Rough figures, taken from calculations and perturbed at random

[approximate DFT-HSE06] beta-Ga2O3, nitrogen replacing oxygen adjacent to hydrogen in an interstitial position (remark: N_O–H_i(+5) may not be converged): complex binding energy (energy cost of separating the pair) for N_O^{4+} + H_i^{1+} → (N_O-H_i)^{5+} = -1.3 eV
[approximate DFT-HSE06] beta-Si3N4 [P63/m], carbon replacing nitrogen adjacent to hafnium replacing silicon: complex binding energy (energy cost of separating the pair) for Fermi energy at mid-gap = -0.23 eV
[approximate DFT-HSE06] tetragonal TiSrO3 [I4/mcm], fluorine replacing oxygen adjacent to a titanium monovacancy (remark: sensitive to the host's soft mode; the perfect host can distort, which the reference lacks; the host may rearrange around F_O–v_Ti(0); F_O–v_Ti can rearrange into a lower defect; the host may rearrange around v_Ti(0); v_Ti can rearrange into a lower defect): complex binding energy (energy cost of separating the pair) for neutral pair from neutral constituents = 2.86 eV
[approximate DFT-HSE06] ordered Hf0.5Zr0.5O2 [Pc], aluminum replacing zirconium adjacent to magnesium replacing hafnium, alloy in an ordered configuration (remark: the host may rearrange around Al_Zr–Mg_Hf(0); Al_Zr–Mg_Hf can rearrange into a lower defect; the host may rearrange around Mg_Hf(0)): complex binding energy (energy cost of separating the pair) for Al_Zr^{0} + Mg_Hf^{0} → (Al_Zr-Mg_Hf)^{0} = 1.53 eV